Values estimated by a neural network for materials that may not exist.

compound, space group, theory, vib. free energy (600 K) [meV atom⁻¹]
SrCaTi2O6, I41/a, ML-r2SCAN meta-GGA, -53
Au2Cu2Al2TiO10, "P-1, No. 2", ML-r2SCAN meta-GGA, -33
C4H2N3S4Na, "P21/c, No. 14", ML-r2SCAN+rVV10, 8
RbNdAs4 (rubidium neodymium arsenide), "P4/nbm, No. 125", ML-r2SCAN+rVV10, -205
MgMnGa4O8 (magnesium manganese gallium oxide), "P-4, No. 81", ML-r2SCAN+rVV10, -37
Mn5Se4S, "R3m, No. 160", ML-r2SCAN meta-GGA, -174
Ac4Mn2Cd3Co3P12O44, C2/c, ML-r2SCAN+U, -23
Bi2Ti3YAs3Se6O12, "P-1, No. 2", ML-r2SCAN meta-GGA, -100
Ga2BiAsPt4O4, I-42d, ML-r2SCAN meta-GGA, -127
Zn4V2O9 (zinc vanadium oxide), "P-3c1, No. 165", ML-r2SCAN meta-GGA, -50
Rb8SnSb4 (rubidium tin antimonide), "Fd-3m, No. 227", ML-r2SCAN+rVV10, -282
RbZnH2Se2O6Br, "P2/c, No. 13", ML-r2SCAN meta-GGA, -45
SnAg2O2Se, "Cmc21, No. 36", ML-r2SCAN+rVV10, -169
LiTl3Pu2S6 (lithium thallium plutonium sulfide), "C2/m, No. 12", ML-r2SCAN meta-GGA, -210
ReCO4N3H6, "P-1, No. 2", ML-r2SCAN+rVV10, 107
NaPF6, R-3, ML-r2SCAN meta-GGA, -57
Zn2GeO4 (zinc orthogermanate), "Cmmm, No. 65", ML-r2SCAN meta-GGA, -45
intermetallic Ta9In9Bi2Pt, "P3m1, No. 156", ML-r2SCAN meta-GGA, -209
BaAuF4 (barium gold fluoride), "I4/mcm, No. 140", ML-r2SCAN meta-GGA, -154
Li3SrCuN2 (lithium strontium copper nitride), "Imma, No. 74", ML-r2SCAN meta-GGA, -58
SCrSe, Pnna, ML-r2SCAN+rVV10, -119
Al4ZnP4Se, "R3m, No. 160", ML-r2SCAN+rVV10, -83
SbTeF3, "P-1, No. 2", ML-r2SCAN+rVV10, -151
AsAgSe2O6, "Cc, No. 9", ML-r2SCAN+rVV10, -81